Learned estimates of DFT results for materials that may not exist (not simulated directly)

[an ML model of a dielectric-dependent hybrid with spin–orbit coupling] interface of LaAl0.5Sc0.5O3 with KNbO3, coherently strained to (001)-oriented NaTa0.5Nb0.5O3 (remark: this method failed a lab check): CBO (KNbO3 relative to LaAl0.5Sc0.5O3) = -3.5 eV
[an ML model of a dielectric-dependent hybrid with spin–orbit coupling] interface of β-AlIn0.5Ga0.5O3 with β-(In0.125Ga0.875)2O3, coherently strained to (−201)-oriented β-Al1.25Ga0.75O3 (remark: this method failed a lab check): CBO (β-In0.25Ga1.75O3 relative to β-AlIn0.5Ga0.5O3) = -0.3 eV
[an ML model of a dielectric-dependent hybrid with spin–orbit coupling] interface of PbZr0.75Sn0.25O3 with PbZrO3, coherently strained to (001)-oriented BaHf0.5Ge0.5O3 (remark: this method failed a lab check): CBO (PbZrO3 relative to PbZr0.75Sn0.25O3) = 0.2 eV
[an ML model of a dielectric-dependent hybrid with spin–orbit coupling] interface of NaTaO3 with K0.5Ag0.5TaO3, coherently strained to (001)-oriented LaYO3 (remark: this method failed a lab check): CBO (K0.5Ag0.5TaO3 relative to NaTaO3) = -0.1 eV